Output of a DFT surrogate (not simulated directly):

BaY3Zn2Co4 [#99] by ML-r²SCAN → elastic stiffness C13 33 GPa